Surrogate-model predictions

We ran estimated r2SCAN+rVV10 on I-42m Cu2CdSiTe4(001) on P-4m2 InGaAs2(001) [zincblende (100)] and found that its work of interfacial separation is 0.8 J/m^2.

We ran estimated r2SCAN+rVV10 on orthorhombic Pt2Ge3(100) with a cubic Pt(111) overlayer and found that its work of interfacial separation is 3.7 J/m^2.

We ran estimated r2SCAN+rVV10 on rhombohedral KErTe2(10-14) with a cubic ZrC(100) overlayer (remark: this method failed a lab check: work of separation) and found that its work of interfacial separation is 0.7 J/m^2.

We ran estimated r2SCAN+rVV10 on rhombohedral KLaO2(10-14) with a hexagonal Mg(10-11) overlayer (remark: this method failed a lab check: work of separation) and found that its work of interfacial separation is 0.5 J/m^2.

When cubic Ni(111) with a cubic Nb3Au(100) overlayer is calculated with estimated r2SCAN+rVV10, the work of interfacial separation is 4.1 J/m^2.

We ran estimated r2SCAN+rVV10 on I4/mmm ZrAl3(001) on R-3m NaYS2(0001) (remark: this method failed a lab check: work of separation) and found that its work of interfacial separation is 0.3 J/m^2.

When hexagonal Hf5Al3N(10-10) with a cubic LaSn3(100) overlayer is calculated with estimated r2SCAN+rVV10, the work of interfacial separation is 2.3 J/m^2.

We ran estimated r2SCAN+rVV10 on Fm-3m Pt(111) on P6322 BaAl2O4(10-10) (remark: this method failed a lab check: work of separation) and found that its work of interfacial separation is 1.6 J/m^2.